According to ML-r²SCAN, the lanthanum cobalt boride La₈Co₃B (Cm) has a minimum plasma energy ħω_p of 1.47 eV.
According to ML-r²SCAN, Sr₃Ca₂SiNi₂Pd (Amm2) has a minimum plasma energy ħω_p of 1.55 eV.
At the ML-r²SCAN level, SrLa₂Ru intermetallic (R-3m) shows a minimum plasma energy ħω_p of 1.98 eV.
According to ML-r²SCAN, In5Ga6Sn (C2/m) has a minimum plasma energy ħω_p of 8.04 eV.